Rough figures, taken from calculations and perturbed at random.

The approximate DFT (r2SCAN) number for the interface segregation energy with respect to a bulk-like site in Si$_{0.5}$Ge$_{0.5}$ of Te in place of Ge or Si at the interface of Si0.5Ge0.5 on Si(110) (1.19×10¹⁴ per cm²) (remark: the alloy is an ordered stand-in) is about 0.01 eV.
The entry for sulfur replacing oxygen in monoclinic hafnium oxide (P2$_{1}$/c, No. 14) records the approximate hybrid DFT (HSE06) metastable triple donor level (3+/2+) below E$_{c}$ as 4.08 eV.
With the approximate r²SCAN+rVV10 with HSE06 band edges functional, the valence band offset (Zr$_{3}$GeO$_{8}$ relative to HfO$_{2}$) for Zr$_{3}$GeO$_{8}$ (001) (I-42m) on HfO$_{2}$ (001) (Pbca) works out to -0.15 eV.
The predicted energy change on segregation from the bulk for Ga_Si at the a-Ti$_{0.50}$(Si,Ge)0.50/Si$_{0.5}$Ge$_{0.5}$ contact (sample 14, plane 4, site 1, neighbours: 2 Ge, 2 Si), using approximate r²SCAN (VASP, relaxed, force limit: 0.01), is about -0.29 eV.
In the approximate DFT (r2SCAN) description of In migration by the vacancy mechanism in Rh (Fm-3m, fcc, on Rh's site, paired with a vacancy of Rh), the solute–vacancy pair binding energy (negative = repulsive) is about 0.25 eV.
Our approximate hybrid DFT (HSE06) estimate of the metastable acceptor level (0/-) below E$_{c}$ for P vacancy in zinc-blende GaP (F-43m) (remark: v_P can rearrange into a lower defect) is about 1.41 eV.
With the approximate hybrid DFT (HSE06) functional, the acceptor level (0/-) above E$_{v}$ for a tin–oxygen defect pair (Sn$_\text{Si}$–O$_\text{i}$) in α-quartz silica (P3$_{2}$21, No. 154) (remark: the host may rearrange around Sn_Si–O_i(-1)) works out to about 3.50 eV.
